{"compound": "In(OH)2At·2H2O", "space_group": "No. 15", "method": "ML-r2SCAN+rVV10", "hole mass [m_e]": 6}
{"compound": "CuKSc2Se4", "space_group": "No. 2", "method": "ML-r2SCAN", "hole mass [m_e]": 0.6}
{"compound": "Al4F2O5", "space_group": "No. 164", "method": "ML-r2SCAN+rVV10", "hole mass [m_e]": 2.8}
{"compound": "C18H10Br2N2", "space_group": "No. 14", "method": "ML-r2SCAN+rVV10", "hole mass [m_e]": 4}